Output of a DFT surrogate (not calculations):

formula	space group	functional	result
ordered InI0.75Cl0.25	Cmmm	ML-r2SCAN+rVV10	electron effective mass 0.29 mₑ
Zn5Fe5Co3Ir3	P63/m	ML-r²SCAN	shear modulus 62 GPa